Rough figures, taken from calculations and perturbed at random

{"compound": "monoclinic HfO2", "system": "Cu atom at an interstitial site", "method": "approximate HSE06", "+1/-1 charge-state transition energy above the VBM [eV]": 5.2}
{"compound": "β-Si3N4", "system": "Hf substituting for Si next to Si replacing a N atom", "method": "approximate HSE06", "transition level above valence band (+1/0) [eV]": 3.42}